A machine-learned model estimated all of the following values to approximate the stated functional; they are not calculations or measurements. Some random noise has been added.

Within ML-DFT-HSE06, the Eb (> 0 is attractive) for neutral pair from neutral constituents for Br on Ge's site next to Sc on Si's site in zinc-blende SiGe (F-43m, an ordered alloy) comes to 3.0 eV.
In ML-DFT-HSE06, the total vacancy-dopant binding energy associated with a monovacancy with one In and three P substituted in its first shell in diamond-cubic Ge (remark: all defects neutral) is about 5.1 eV.
What does ML-DFT-r2SCAN give for the segregation energy per atom (most stable interface position minus a position inside the semiconductor) of a single Nb interstitial at the Yb (fcc)/Si(111) interface (remark: an idealized interface)? -1.6 eV.
Here the work of separation (relaxed, with the impurity staying on whichever surface gives the lower energy) for Zn(0001) on W-terminated tungsten carbide-structured WC(0001) with 2.0e14 B atoms per square centimetre between them (remark: this method has passed no lab check, and failed one on pairs that react) is given by ML-r²SCAN+rVV10 as about 2.89 J m⁻².
Next is the Ir(111)/rutile-structured RuO2(110) junction incorporating Cl at 1/4 monolayer coverage (remark: not checked against measurements), where ML-DFT-r2SCAN puts the work of separation (relaxed, with the impurity staying on whichever surface gives the lower energy) at 0.35 J m⁻².
For Cu(i)-V(O) in bixbyite indium sesquioxide, the binding energy (positive if they attract) (between neutral defects) expected from ML-DFT-HSE06 is 1.1 eV.
As for the B-on-Si substitution at the amorphous Ta0.6Si0.4O2.3/Si(001) interface (remark: an idealized interface; a learned potential made the glass), the segregation energy (energy change on moving the dopant from inside the semiconductor to its most stable interface site) with ML-DFT-r2SCAN comes out at -0.2 eV.
Entry for Co on Al's site next to interstitial Zr in theta-Al2O3 (C2/m): ML-DFT-HSE06 binding energy (positive if they attract) (between neutral defects) = 4.88 eV.
The ML-DFT-r2SCAN value of the interfacial segregation energy for one Cr atom in an interstitial position at the Ge(001) face beneath a layer of Sr (remark: an idealized interface) is -3.14 eV.
For Al on a host lattice site in the interfacial region of NiGe (MnP type)/Si(110) (remark: an idealized interface), ML-DFT-r2SCAN gives the bulk-to-interface segregation energy as -1.8 eV.
